Approximate values: calculated results with some random noise added.

Approximate DFT-HSE06 | Se_As at the Al₀.₂₅Ga₀.₇₅As/GaAs(001) interface (impurity sheet density 1.56×10¹⁴ cm⁻²) | partitioning energy (bulk Al₀.₂₅Ga₀.₇₅As minus bulk GaAs) | about -0.11 eV
As for a germanium-for-gallium substitution neighboring an iron-for-gallium substitution (GeGa–FeGa) in alpha-GaN, the complex binding energy (Fe_Ga (q = -1) + Ge_Ga (q = +1) -> (Fe_Ga-Ge_Ga) (q = 0), positive if bound) with approximate DFT-HSE06 comes out at about 1.02 eV.
With approximate r²SCAN+rVV10 with HSE06 band edges, the conduction band offset of YOBr with respect to MoSi₂N₄ for YOBr on MoSi2N4 is 1.7 eV.
The table lists the approximate DFT-r2SCAN (0 0 1) in-plane migration barrier for interstitial tungsten (Wᵢ) diffusion in 4H-SiC (charge state 0) as about 3.37 eV.
Property: E_mig for 3D diffusion; system: Mn migration by the interstitial mechanism in GaSb (F-43m, zinc-blende, charge +2, unpaired electrons: 5); approximate DFT-r2SCAN value: 0.5 eV.
Approximate DFT-HSE06 puts the complex binding energy (Fermi level at the conduction band minimum, positive if bound) for an oxygen substitutional neighboring a germanium substitutional (OC–GeC) in cubic diamond (C) at about 3.28 eV.
For Sn in place of Al or In at the interface of In0.5Al0.5As on InP(001) (0.72×10¹⁴ per cm²), we find the approximate DFT-r2SCAN E(solute at interface) − E(solute in bulk InP) to be about -0.14 eV.
When the Ir Σ19(331) GB with interstitial Si at site 1 is treated with approximate LDA (VASP, on a learned potential's structure, grain ang: 16, mesh ang: 48, relaxed ang: 10), the E_seg per defect is -1.3 eV.
Approximate DFT-r2SCAN | P_As at the In₀.₅Al₀.₅As/In₀.₅Ga₀.₅As(001) interface (impurity sheet density 1.44×10¹⁴ cm⁻²) | E(solute at interface) − E(solute in bulk In₀.₅Ga₀.₅As) | 0.0 eV
Density functional theory with approximate DFT-r2SCAN puts the free energy of solute segregation to grain boundaries for Ir-doped Ni at 900 K at -0.24 eV.
For interstitial chlorine (Clᵢ) diffusion in orthorhombic Si₂N₂O (charge state -1), the approximate DFT-r2SCAN E_m along [0 0 1] is 0.2 eV.
In approximate DFT-r2SCAN, the partitioning energy (bulk In₀.₅Al₀.₅P minus bulk In₀.₅Ga₀.₅P) associated with O_P at the In₀.₅Al₀.₅P/In₀.₅Ga₀.₅P(001) interface (impurity sheet density 1.55×10¹⁴ cm⁻²) is about -0.8 eV.
